Machine-learning estimates, not calculations

{"compound": "wurtzite AlN", "system": "O interstitial paired with substitutional In on the Al site at nearest-neighbour distance", "method": "ML-HSE06", "binding energy for all-neutral constituents [eV]": -0.04}
{"compound": "wurtzite GaN", "system": "nearest-neighbour pair of a single Mn atom replacing Ga and an interstitial Mn atom", "method": "surrogate HSE06", "energy lowering upon pairing, Mn_Ga(0) + Mn_i(+2) → Mn_Ga–Mn_i(+2) [eV]": 1.51}
{"compound": "monoclinic HfO2", "system": "complex of substitutional Mo on the Hf sublattice and Sr in place of one Hf atom", "method": "surrogate HSE06", "neutral complex dissociation energy [eV]": 4.6}
{"compound": "α-quartz SiO2", "space_group": "P3221", "system": "nearest-neighbour pair of the I_O substitutional defect and a vacant Si site", "method": "ML-predicted HSE06", "charge-neutral pair binding energy [eV]": 9.34}
{"compound": "monoclinic Ga2O3", "system": "P on Ga's site next to a vacancy of O", "method": "ML-HSE06", "equilibrium binding energy at mid-gap [eV]": -0.89}
{"compound": "tetragonal GeO2", "system": "Cu-on-Ge substitution as a nearest neighbour of the Be interstitial", "method": "ML-HSE06", "binding energy (positive if they attract) (Fermi level at the valence band's top) [eV]": 0.65}
{"compound": "hexagonal La2O3", "system": "C_La substitutional defect as a nearest neighbour of Al at a site normally held by La", "method": "ML-predicted HSE06", "binding energy with pair and constituents neutral [eV]": 0.62}
{"compound": "β-Si3N4", "system": "Be substituting for Si next to Sb substituting for Si", "method": "ML-estimated HSE06", "binding energy (positive if they attract) (Be_Si(-1) + Sb_Si(+1) → Be_Si–Sb_Si(0)) [eV]": 0.89}
{"compound": "4H-SiC", "system": "As substituting for C with Ca at a site normally held by C as its nearest neighbour", "method": "estimated HSE06", "binding energy for E_F pinned at the conduction band's bottom [eV]": 0.66}
{"compound": "rutile TiO2", "system": "Al on Ti's site next to La on Ti's site", "method": "surrogate HSE06", "pair binding energy at total charge 0 [eV]": 0.8}
{"compound": "cubic BN", "system": "Ta replacing a B atom paired with a Ti atom occupying a B site", "method": "surrogate HSE06", "binding energy (positive if they attract) (Ta_B(-1) + Ti_B(-1) → Ta_B–Ti_B(-2)) [eV]": 1.54}
{"compound": "zinc-blende CdTe", "space_group": "F-43m", "system": "N on the Te site beside a Mg atom occupying a Cd site", "method": "estimated HSE06", "binding energy for all-neutral constituents [eV]": 0.32}
{"compound": "Hf0.5Zr0.5O2 in hafnia's polar orthorhombic form, with Hf and Zr in alternate (001) planes", "system": "V_Hf vacancy beside W on the Hf site", "method": "ML-predicted HSE06", "binding energy of the complex formed via W_Hf(+2) + v_Hf(-1) → W_Hf–v_Hf(+1) [eV]": 0.73}
{"compound": "zircon, ZrSiO4", "system": "P replacing a Zr atom next to Zn at a Zr site", "method": "surrogate HSE06", "binding energy (positive if they attract) (P_Zr(-1) + Zn_Zr(-2) → P_Zr–Zn_Zr(-3)) [eV]": -0.12}
{"compound": "diamond-cubic Ge", "space_group": "Fd-3m", "system": "Re on Ge's site next to interstitial F", "method": "ML-estimated HSE06", "binding energy of the +2 complex [eV]": 1.08}
{"compound": "C-type Y2O3", "system": "complex of substitutional Ga on the Y site and an interstitial C atom at nearest-neighbour separation", "method": "surrogate HSE06", "stabilization energy of the pair in Ga_Y(-1) + C_i(-2) → Ga_Y–C_i(-3) [eV]": 0.63}
{"compound": "bulk 2H-MoS2", "system": "N_S substitution next to an extra, interstitial C atom", "method": "ML-HSE06", "pair binding energy (N_S(-1) + C_i(0) → N_S–C_i(-1)) [eV]": 1.6}
{"compound": "bulk 2H-WSe2", "system": "Ti_W-C_i complex", "method": "ML-predicted HSE06", "binding energy associated with Ti_W(-2) + C_i(+2) → Ti_W–C_i(0) [eV]": 2.23}
{"compound": "monoclinic ZrO2", "space_group": "P21/c", "system": "complex of an Al_Zr substitution and interstitial Fe", "method": "ML-estimated HSE06", "pair binding energy at total charge +2 [eV]": 1.72}
{"compound": "rock-salt MgO", "system": "S on the O sublattice immediately neighbouring interstitial H", "method": "ML-HSE06", "binding energy (positive if they attract) (S_O(+2) + H_i(+1) → S_O–H_i(+3)) [eV]": -0.33}
{"compound": "θ-Al2O3", "system": "interstitial Co next to interstitial Fe", "method": "ML-predicted HSE06", "stabilization energy of the pair in Co_i(+1) + Fe_i(0) → Co_i–Fe_i(+1) [eV]": 0.47}
{"compound": "wurtzite ZnO", "system": "B_Zn-V_O pair", "method": "estimated HSE06", "binding energy for all-neutral constituents [eV]": -0.21}
{"compound": "hafnon, HfSiO4", "system": "Hf-on-O substitution immediately neighbouring the Ba_Si substitutional defect", "method": "surrogate HSE06", "binding energy (positive if they attract) (Ba_Si(-2) + Hf_O(+1) → Ba_Si–Hf_O(-1)) [eV]": 3.07}
{"compound": "zinc-blende GaSb", "system": "complex of substitutional Cu on the Ga site and substitutional Hf on the Ga site at nearest-neighbour separation", "method": "ML-predicted HSE06", "fixed-charge binding energy for Cu_Ga(-1) + Hf_Ga(+1) → Cu_Ga–Hf_Ga(0) [eV]": 0.3}
{"compound": "bixbyite In2O3", "space_group": "Ia-3", "system": "Cd substituting for In paired with an extra, interstitial F atom", "method": "ML-predicted HSE06", "binding energy (positive if they attract) (Cd_In(0) + F_i(0) → Cd_In–F_i(0)) [eV]": 0.45}
{"compound": "diamond cubic Si", "space_group": "Fd-3m", "system": "Be at a site normally held by Si next to an extra Mn atom between lattice sites", "method": "estimated HSE06", "pair binding energy at total charge 0 [eV]": 2.1}
{"compound": "InGaZnO4", "space_group": "P2/m", "system": "nearest-neighbor pair of a vacant gallium site and calcium at an indium site, an ordered alloy", "method": "ML-estimated HSE06", "complex binding energy for total charge -3 [eV]": -0.43}
{"compound": "ceria (CeO2)", "space_group": "Fm-3m", "system": "In_Ce substitutional defect adjacent to an extra Fe atom between lattice sites", "method": "surrogate HSE06", "binding energy (positive if they attract) (In_Ce(-1) + Fe_i(0) → In_Ce–Fe_i(-1)) [eV]": 0.63}